Estimated by a model fitted to DFT

Within estimated hybrid DFT (HSE06), a Na–Sn defect pair (Na_i–Sn_Zn) in zinc-blende ZnS [F-43m, cubic] is found to have a binding energy of the complex (energy released on pairing) for neutral defects of 0.39 eV.